Estimated by a model fitted to DFT

With ML-estimated r2SCAN+rVV10, we obtain for a film of hexagonal Co(0001) on tetragonal BiOI(001) (remark: this method failed a lab check: work of separation) a work of separation of 0.55 J/m².
With ML-estimated r2SCAN+rVV10, we obtain for a film of tetragonal FePt(001) on cubic Cu₃Au(100) a work of separation of 4.57 J/m².
With ML-estimated r2SCAN+rVV10, we obtain for a film of cubic FeNi₃(110) on ferroelectric orthorhombic ZrO₂(100) (remark: this method failed a lab check: work of separation) a work of separation of 1.88 J/m².
With ML-estimated r2SCAN+rVV10, we obtain for Fm-3m ScAs(100) on R-3m LaCuO2(01-12) (remark: this method failed a lab check: work of separation) a work of separation of 1.25 J/m².
Calculations on a film of hexagonal Dy(10-10) on cubic K₂Se(111) with ML-estimated r2SCAN+rVV10 (remark: this method failed a lab check: work of separation) yield a work of separation of 0.54 J/m².
Calculations on Pa-3 CuS2(100) on I-42d CuInS2(110) with ML-estimated r2SCAN+rVV10 (remark: this method failed a lab check: work of separation) yield a work of separation of 0.49 J/m².
With ML-estimated r2SCAN+rVV10, we obtain for a film of tetragonal TiSb₂(112) on orthorhombic CoGe₂(110) a work of separation of 2.14 J/m².
Calculations on Fm-3m Au(110) on F-43m CdSe(110) with ML-estimated r2SCAN+rVV10 (remark: this method failed a lab check: work of separation) yield a work of separation of 1.02 J/m².